Machine-learning estimates for known or invented materials.

We ran ML-r2SCAN with HSE06's shift on amorphous Zn50Si36Al14 oxide (remark: a learned potential made the glass; this method failed a lab check) and found that its estimated Tauc gap is 3.98 eV.
We ran ML-r2SCAN with HSE06's shift on amorphous ZrO2–La2O3–SiO2–HfO2 (71.3 mol% ZrO2, 6.4 mol% La2O3, 12.8 mol% SiO2, 9.6 mol% HfO2) (remark: a learned potential made the glass; this method failed a lab check) and found that its estimated Tauc gap is 5.27 eV.
We ran ML-r2SCAN with HSE06's shift on amorphous Si73Mo27 oxynitride with 47% N (remark: a learned potential made the glass; this method failed a lab check) and found that its estimated Tauc gap is 3.38 eV.
When amorphous Al0.81Y0.11P0.08O0.65N0.62 is calculated with ML-r2SCAN with HSE06's shift (remark: a learned potential made the glass; this method failed a lab check), the estimated Tauc gap is 4.41 eV.
We ran ML-r2SCAN with HSE06's shift on amorphous Al0.53Si0.47O1.28N0.3 (remark: a learned potential made the glass; this method failed a lab check) and found that its estimated Tauc gap is 5.61 eV.
We ran ML-r2SCAN with HSE06's shift on amorphous As66S13Sb12P9 (remark: a learned potential made the glass; this method failed a lab check) and found that its estimated Tauc gap is 0.65 eV.
We ran ML-r2SCAN with HSE06's shift on amorphous S57Sn19Se24 (remark: a learned potential made the glass; this method failed a lab check) and found that its estimated Tauc gap is 1.52 eV.
When amorphous Sb40S39Te21 is calculated with ML-r2SCAN with HSE06's shift (remark: a learned potential made the glass; this method failed a lab check), the estimated Tauc gap is 1.15 eV.
When amorphous HfO2-TiO2-SiO2 (molar ratio 46:43:11) is calculated with ML-r2SCAN with HSE06's shift (remark: a learned potential made the glass; this method failed a lab check), the estimated Tauc gap is 4.26 eV.
We ran ML-r2SCAN with HSE06's shift on amorphous Ta41As26Se20Ge13 (remark: a learned potential made the glass; this method failed a lab check) and found that its estimated Tauc gap is 2.07 eV.
We ran ML-r2SCAN with HSE06's shift on amorphous B2O3–Li2O (73 mol% B2O3, 27 mol% Li2O) (remark: a learned potential made the glass; this method failed a lab check) and found that its estimated Tauc gap is 7.46 eV.
When amorphous Mg0.38Te0.33Si0.24La0.05O0.76N0.55 is calculated with ML-r2SCAN with HSE06's shift (remark: a learned potential made the glass; this method failed a lab check), the estimated Tauc gap is 3.30 eV.